Estimates only: a machine-learned model predicted what each named method would give, and no value below is a calculation or measurement. Some random noise has been added.

Using ML-predicted r²SCAN, we find that the minimum segregation energy (interface minus semiconductor interior, at the most favourable site) for Zn occupying one Ge site at an interface site in the Cr/Ge (001) stack (remark: an idealized interface) is -0.71 eV.
Property: binding energy (positive if bound) for neutral pair from neutral constituents; system: interstitial Cl next to interstitial N in 2H-WSe2 (P63/mmc); ML-predicted HSE value: 0.2 eV.
ML-predicted r²SCAN predicts the segregation energy for a single Al atom replacing Ge at the Ge (001) face beneath a layer of NiSi₂ (remark: an idealized interface) to be -0.59 eV.
Within ML-predicted HSE, the pairing energy (neutral pair from neutral constituents, positive means attraction) for the Na-C pair (Naᵢ–C(Al)) in wurtzite aluminum nitride comes to about 2.0 eV.
The ML-predicted r²SCAN relaxed work of separation (impurity left on the energetically preferred surface) for Nb (110) on MgO (001) (rock salt structure) with C at a coverage of 0.67 ML between them (remark: not checked against measurements) is 0.5 J/m².
Our ML-predicted r2SCAN+rVV10 estimate of the work of separation (relaxed separated slabs minus the joined interface, per unit area, with the impurity on its preferred side) for Tl (0001)/Mo₂C (110) (ζ-Fe2N structure) with H at a coverage of 0.82 ML between film and substrate (remark: this method has passed no lab check, and failed one on pairs that react) is 1.34 J/m².
For reference, the ML-predicted r²SCAN interfacial dopant segregation energy for a single P atom replacing Si at the junction of Mo and Si (001) (remark: an idealized interface) is -0.90 eV.
For the chromium-fluorine pair (Crᵢ–F_S) in zinc-blende ZnS, the ML-predicted HSE E_bind (neutral pair from neutral constituents, energy cost of separating the pair) is 1.28 eV.
Turning to a Nb–P defect pair (Nb(Si)–P(Si)) in zincblende Si₀.₅Ge₀.₅ (long-range-ordered alloy), the ML-predicted HSE binding energy for neutral pair from neutral constituents (positive = bound) amounts to 1.31 eV.
For the Al-Li pair (Al(Si)–Li(Ge)) in zinc-blende Si0.5Ge0.5 (compositionally ordered alloy), the association energy for neutral pair from neutral constituents (positive means attraction) expected from ML-predicted HSE is 1.3 eV.
